1. ML SnSe in contact with NiAl(110): ML-r2SCAN+rVV10 with HSE06 band edges (remark: this method failed a lab check) Schottky barrier height for electrons 0.80 eV
2. ML PtTe2 in contact with Mg(10-10): ML-r2SCAN+rVV10 with HSE06 band edges (remark: this method failed a lab check) Schottky barrier height for electrons 0.81 eV
3. ML PdS2 in contact with Au(100): ML-r2SCAN+rVV10 with HSE06 band edges (remark: this method failed a lab check) Schottky barrier height for electrons 0.56 eV
4. ML PdSe2 in contact with Au(111): ML-r2SCAN+rVV10 with HSE06 band edges (remark: this method failed a lab check) Schottky barrier height for electrons 0.87 eV
5. monolayer PtS2 on VTe2: ML-r2SCAN+rVV10 with HSE06 band edges (remark: this method failed a lab check) Schottky barrier height for electrons 0.74 eV
6. ML PtSe2 in contact with Pd(111): ML-r2SCAN+rVV10 with HSE06 band edges (remark: this method failed a lab check) Schottky barrier height for electrons 1.15 eV
7. monolayer ZrS2 on RuAl(110): ML-r2SCAN+rVV10 with HSE06 band edges (remark: this method failed a lab check) Schottky barrier height for electrons 0.57 eV
8. ML BiOI in contact with Cu3Au(111): ML-r2SCAN+rVV10 with HSE06 band edges (remark: this method failed a lab check) Schottky barrier height for electrons -0.45 eV
9. ML GeS in contact with As(01-12): ML-r2SCAN+rVV10 with HSE06 band edges (remark: this method failed a lab check) Schottky barrier height for electrons 1.30 eV
10. ML WSe2 in contact with Au(110): ML-r2SCAN+rVV10 with HSE06 band edges (remark: this method failed a lab check) Schottky barrier height for electrons 0.72 eV
11. ML GeS in contact with CuZn(110): ML-r2SCAN+rVV10 with HSE06 band edges (remark: this method failed a lab check) Schottky barrier height for electrons 1.07 eV
12. ML BiOI in contact with ZrTe2: ML-r2SCAN+rVV10 with HSE06 band edges (remark: this method failed a lab check) Schottky barrier height for electrons 0.18 eV
13. ML SnSe2 in contact with Pd(110): ML-r2SCAN+rVV10 with HSE06 band edges (remark: this method failed a lab check) Schottky barrier height for electrons 0.18 eV
14. ML GaS in contact with Rh(111): ML-r2SCAN+rVV10 with HSE06 band edges (remark: this method failed a lab check) Schottky barrier height for electrons 1.00 eV
15. ML ZrS3 in contact with PdBi2: ML-r2SCAN+rVV10 with HSE06 band edges (remark: this method failed a lab check) Schottky barrier height for electrons 0.06 eV
16. ML SnO in contact with Zr(0001): ML-r2SCAN+rVV10 with HSE06 band edges (remark: this method failed a lab check) Schottky barrier height for electrons 1.61 eV